compound  space group  case  method  remark  result
cubic ScS(100)/tetragonal LaOF(001) Schottky contact  -  -  ML-r2SCAN+rVV10 with HSE06 band edges  this method failed a lab check  electron barrier 1.99 eV
Lu2Si  I4/mcm  neutral Lu vacancy, Lu-rich  ML-DFT (r2SCAN)  -  defect formation energy 2.60 eV
NaFeGe2O6  C2/c  -  ML-hybrid DFT (HSE06)  -  electronic permittivity 3.44
calcium molybdenum oxide CaMo2O5  Cmcm, No. 63  (1 0 0) surface, from the bulk band edges  ML-r2SCAN+U  -  ionization energy 4.14 eV
In0.25Ga0.75As0.4375P0.5625/GaAs1−xPx (x = 0.25), (001) orientation, at the in-plane lattice constant of GaAs  -  -  ML-HSE06+SOC  this method failed a lab check  hole barrier from the first layer into the second -0.14 eV
rock salt AlN  -  Al-site Mg  ML-DD-RSH-CAM  further charges may be stable  transition level above valence band (0/-1) 0.30 eV
monolayer MoTe2 on Ag(110)  -  -  ML-r2SCAN+rVV10  -  unrelaxed work of separation 0.80 J/m²
MgSc6TaPd5Rh7  Fm-3m  -  ML-DFT (r2SCAN)  -  estimated band gap 0.00 eV
P63/mmc Ta2AlC(0001) on R-3m CaCN2(01-12)  -  -  ML-r2SCAN+rVV10 with HSE06 band edges  this method failed a lab check  electron barrier 1.81 eV
Cr2Sb2O11  R-3m, No. 166  -  ML-r2SCAN+U+rVV10  -  bulk modulus 41.2 GPa
scandium nickel silicide ScNiSi  P-62m, No. 189  (0001) surface  ML-RPBE  -  adsorption energy of O by RPBE -2.30 eV
scheelite-type SrZnF4(001) with a rhombohedral Tl2O(0001) overlayer  -  -  ML-r2SCAN+rVV10  this method failed a lab check  work of separation 0.28 J/m²